Estimates, from a fitted model

Columns: ML-estimated volume per atom [Å³]; ML-estimated Debye temperature θ_D [K]; ML-estimated heat of formation [eV/atom]; ML-estimated total thermal conductivity [W/(m K)]
Na2B3PO8 = 10.6, 574, -2.62, 2.76
LiRu2(P2O7)2 = 11.9, 450, -2.09, 3.37
V3InO9 = 15.8, 324, -2.23, 2.95
Pr6Dy4Mg3Ge9 = 24, 298, -0.86, 5.2
Rb5SnP3 = 35, 164, -0.51, 0.80
Y2Sn = 28, 280, -0.73, 3.77
Dy2CdSi2 = 21, 338, -0.71, 15.8
K2NdF6 = 16.1, 269, -3.46, 1.84
Nd(N3)Cl = 16.1, 311, -0.97, 2.16
B4Ru5 = 10.3, 548, -0.30, 37.8
SrH2C6SO4 = 12.1, 303, -0.83, 1.71
Ca3Co2O5Br2 = 15.3, 309, -2.29, 2.90
P-62m DyFeRh = 17.3, 246, -0.50, 12.7
P21/c Bi2ZnRhO6 = 12.8, 294, -1.25, 1.91
Nb2As0.05S0.95Eu = 20, 268, -0.94, 6.4
CuSb2Br2O3 = 20, 192, -1.08, 1.46
R-3m KZn4As3 = 22, 234, -0.38, 1.74
YGaP2 = 22, 337, -1.02, 5.3
Gd0.03Tb0.97 = 32, 173, -0.07, 7.0
ErH2BrO5 = 12.0, 312, -1.37, 1.34
Fe2Cu0.68Ni0.32S4 = 16.3, 364, -0.53, 3.21
BAsH9O6Cl3 = 12.1, 266, -1.14, 1.15
W3O4Br = 14.6, 267, -1.52, 7.4
HfMn4Si4B2H2O18 = 10.6, 546, -2.70, 2.08
SiLaY2O6 = 13.6, 475, -3.77, 2.87
OAsPbTe3 = 28, 146, -0.41, 0.69
Pnma FeP1.84N0.16 = 12.6, 741, -0.47, 15.6
Al1.8317Cr0.0763Fe1.091O4 = 9.8, 679, -2.84, 6.4
KBaF3 = 20, 281, -3.67, 2.42
P213 V2H7P3ClO13 = 10.4, 463, -1.91, 2.49
Eu3Sb2O8 = 14.4, 340, -2.71, 3.18
Ca2CuFe(CO3)4 = 11.2, 457, -1.95, 3.10